Rough figures, taken from calculations and perturbed at random

{"formula": "monoclinic HfO2", "case": "complex of a V_Hf vacancy and a H_i interstitial", "xc": "approximate HSE06", "remark": "v_Hf(-4) may not be converged", "equilibrium binding energy at mid-gap [eV]": 2.63}
{"formula": "wurtzite GaN", "case": "Mn on Ga's site next to a vacancy of Ga", "xc": "approximate HSE06", "fixed-charge binding energy (q = -2) [eV]": 0.04}